Formula; Space group; Functional; Interband part of Im ε(ω) at a photon energy of 2 eV
Tb4Sc8Al3Bi3; C2/m; ML-r2SCAN; 16.6
Ba3Ir2Si4; Pm-3; ML-r2SCAN; 11.9
Lu4Se3; C2/m; ML-r2SCAN; 11.9
WBe2C2; P-3m1; ML-r2SCAN; 11.2
In4Sn4Ir3Ru; Amm2; ML-r2SCAN; 16.2
Mg3NiGa3; P-62m; ML-r2SCAN; 27.0
Zr2DyAl; Pmmm; ML-r2SCAN; 23.4
ScHf3B; Pm-3m; ML-r2SCAN; 14.5